Surrogate-model predictions

{"compound": "ZnO", "system": "interstitial H atom next to an Y dopant on a Zn site", "method": "ML-estimated DFT-HSE06", "association energy (isolated defects minus complex) for Y_Zn^{+} + H_i^{+} + 2 e⁻ → (Y_Zn–H_i)^{0} [eV]": -0.24}
{"compound": "monoclinic ZrO2", "space_group": "P21/c", "system": "I on O's site next to Nb on Zr's site", "method": "estimated DFT-HSE06", "association energy (isolated defects minus complex) for I_O^{-} + Nb_Zr^{-} → (I_O–Nb_Zr)^{2-} [eV]": 0.64}
{"compound": "h-BN", "space_group": "P63/mmc", "system": "interstitial Mn atom next to an O dopant on a N site", "method": "estimated DFT-HSE06", "association energy (isolated defects minus complex) for E_F = E_v + E_g/2 [eV]": -0.59}
{"compound": "HfO2", "space_group": "Pca21", "system": "interstitial Co atom next to a F dopant on an O site", "method": "ML-estimated DFT-HSE06", "association energy (isolated defects minus complex) for F_O^{+} + Co_i^{3+} → (F_O–Co_i)^{4+} [eV]": -0.52}
{"compound": "Si", "system": "interstitial N atom next to substitutional Au", "method": "estimated DFT-HSE06", "association energy (isolated defects minus complex) for Au_Si^{0} + N_i^{+} → (Au_Si–N_i)^{+} [eV]": 1.1}
{"compound": "rutile GeO2", "system": "interstitial Na atom next to a Sr dopant on a Ge site", "method": "ML-predicted DFT-HSE06", "association energy (isolated defects minus complex) for Sr_Ge^{-} + Na_i^{+} → (Sr_Ge–Na_i)^{0} [eV]": 0.79}
{"compound": "zincblende Si0.5Ge0.5", "system": "vacancy on the Ge sublattice next to a Na dopant on a Ge site, ordered alloy", "method": "ML-estimated DFT-HSE06", "association energy (isolated defects minus complex) for neutral defects [eV]": 1.88}
{"compound": "low quartz (SiO2)", "system": "Te dopant on an O site next to a Ge dopant on a Si site", "method": "ML-DFT-HSE06", "association energy (isolated defects minus complex) for neutral defects [eV]": 0.63}